# ML estimates for materials that may not exist (not calculations)

orthorhombic C₅H₈LiNO₄ in Pmna, No. 53 / ML-HSE06+D3 / predicted band gap 5.6 eV
SiP4H8 in P21/c / ML-HSE / predicted band gap 4.2 eV
trigonal SrZn₂(BO₃)₂ in P3̄, No. 147 / ML-HSE / predicted band gap 5.1 eV
monoclinic OBiS in P2₁/c, No. 14 / ML-DD-r2SCANH with spin-orbit coupling / predicted band gap 1.1 eV
monoclinic PdH₂WO₆ in Cm, No. 8 / ML-HSE / predicted band gap 2.7 eV
orthorhombic BaBi₂Te₄ in Pnma, No. 62 / ML-HSE / predicted band gap 1.2 eV
monoclinic Sr₂MnRuO₆ in C2/m, No. 12 / ML-HSE / predicted band gap 0.7 eV
monoclinic SiH₁₂C₈O₅ in P2₁/m, No. 11 / ML-GW (G0W0@r2SCAN) / predicted band gap 7.3 eV
rhombohedral Rb₂Ca₂TeO₆ in R3̄, No. 148 / ML-HSE / predicted band gap 4.5 eV
tetragonal AgIn₃As₂Se₂ in P4̄m2, No. 115 / ML-HSE / predicted band gap 0.5 eV
Li3AgI4 in Pmn21 / ML-HSE / predicted band gap 4.5 eV
monoclinic Mg₄Ga₄Te₅Se₅ in C2/m, No. 12 / ML-HSE / predicted band gap 1.6 eV
tetragonal Ba₉Hg₂S₉ in I4/mmm, No. 139 / ML-G0W0 with spin-orbit coupling / predicted band gap 2.2 eV
monoclinic GaAlGeO₅ in P2₁/c, No. 14 / ML-G0W0 with spin-orbit coupling / predicted band gap 5.9 eV
monoclinic Na₃Ta₃Zn₂Si₁₄W₃O₄₈ in Pc, No. 7 / ML-GW (G0W0@r2SCAN) / predicted band gap 6.0 eV
tetragonal AcBi₂O₄Cl in I4/mmm, No. 139 / ML-HSE / predicted band gap 2.1 eV